Predictions of a model fitted to DFT (not simulated directly)

When a Sc5Si3 contact on c-BN(110) is calculated with ML-r2SCAN with HSE06 band edges (remark: this method failed a lab check), the Schottky barrier height for electrons is 2.92 eV.
We ran ML-HSE06 on amorphous Al50Sr46Sb4 oxide (remark: a learned potential made the glass) and found that its predicted band gap including tail states is 4.58 eV.
When Cd5OS4(1 2 0) surface (I-4, #82) is calculated with ML-r2SCAN, the ionisation energy is 6.20 eV.
When a (1 1 0) slab of LiAlS2 (lithium aluminum sulfide) (I-42d, #122) is calculated with ML-r2SCAN+rVV10, the ionisation energy is 6.65 eV.
When V5MoSi2 (vanadium molybdenum silicide) (P-4m2, #115) is calculated with ML-r2SCAN, the plasma frequency is 3.20 eV.
We ran ML-r2SCAN with HSE06 band edges on a sulfur vacancy defect (VS) in LaSm3S4O2 (Pm, #6) (under the most favorable growth conditions for the defect) (remark: further charges may be stable) and found that its formation energy (EF = Eg/2) is -0.86 eV.
We ran ML-r2SCAN on Y2Ru5B4 (yttrium ruthenium boride) (Fmmm, #69) and found that its bulk modulus is 202 GPa.
We ran ML-r2SCAN+rVV10 on 2L-HfTeS (remark: this method failed a lab check) and found that its work of separation W_sep is 0.278 J m⁻².